Estimates for ideal, clean interfaces

ML-predicted r²SCAN+rVV10 predicts that I41/amd YSi2(001) on F-43m GaN(110) (remark: this method failed a lab check: work of separation) has a separation work of 1.72 J m⁻².